Machine-learning estimates, not calculations

Q: What does ML-predicted r2SCAN meta-GGA give for hafnium diffusing interstitially in 4H-SiC (q=+2)?
A: The migration barrier is 2.34 eV.

Q: What does ML-r2SCAN meta-GGA give for yttrium diffusing interstitially in polar orthorhombic HfO₂ (q=+3)?
A: The migration barrier is 2.47 eV.

Q: What does ML-r2SCAN meta-GGA give for vacancy-assisted diffusion of substitutional cadmium on aluminum sites in AlAs (q=-4)?
A: The migration barrier is 1.82 eV.

Q: What does estimated r2SCAN meta-GGA give for chlorine diffusing interstitially in hexagonal La₂O₃ (q=+3)?
A: The migration barrier is 1.5 eV.